Machine-learning estimates, not calculations

Formula	Theory	Remark	Interfacial work of separation [J m-2]
tetragonal Ni2B(101)/PbFCl-type NdOCl(001) stack	ML-r²SCAN+rVV10	this method failed a lab check: work of separation	0.6
Sb(0001)/polar orthorhombic hafnia-type HfO2(110) interface	ML-r²SCAN+rVV10	this method failed a lab check: a work of adhesion's change between two substrates	0.6
fcc Pt(111)/cubic AlAs(110) stack	ML-r²SCAN+rVV10	this method failed a lab check: work of separation	2.8
fcc Pd(100)/bcc Li(110) stack	ML-r²SCAN+rVV10	-	3.4
Co(0001) on ZrSi(210) (FeB structure)	ML-r²SCAN+rVV10	this method has passed no lab check, and failed one on pairs that react	3.6
Pm-3m ScRh3(111) on C2/m Nb6C5(021)	ML-r²SCAN+rVV10	-	3.9
α-MoB(001)/hexagonal MoTe2(0001) stack	ML-r²SCAN+rVV10	this method failed a lab check: work of separation	1.1
cubic Cs2GeF6(111)/trigonal ZrS2(0001) stack	ML-r²SCAN+rVV10	-	0.2
Pnma Ru2Si(010) on Fm-3m Na2Te(110)	ML-r²SCAN+rVV10	this method failed a lab check: work of separation	1.2
hexagonal MoC(11-20)/cubic PrB6(111) stack	ML-r²SCAN+rVV10	-	3.3
tetragonal TiAl3(001)/fcc Pd(100) stack	ML-r²SCAN+rVV10	-	5.9
cubic ScPd3(111)/cubic BP(111)B stack	ML-r²SCAN+rVV10	this method failed a lab check: work of separation	2.6
Pm-3m LuMg(110) on Fm-3m Cs2PbCl6(110)	ML-r²SCAN+rVV10	this method failed a lab check: work of separation	2.7
tetragonal Ta2B(211)/cubic Mg3NF3(100) stack	ML-r²SCAN+rVV10	this method failed a lab check: work of separation	1.5
body-centered tetragonal In(110)/cubic ZrC(100) stack	ML-r²SCAN+rVV10	-	1.6
rhombohedral CuRhO2(10-14)/SiC(110) [F-43m] stack	ML-r²SCAN+rVV10	-	4.1